Q: What does ML-r2SCAN give for monoclinic Be3Cu36Ge4Mn28Sb7 [C2/m]?
A: The elastic stiffness C12 is 78 GPa.

Task: estimate the ML-r²SCAN+rVV10 result for monoclinic C14H12CuCl4O4 [P2_1/c].
Answer: elastic stiffness C12 11 GPa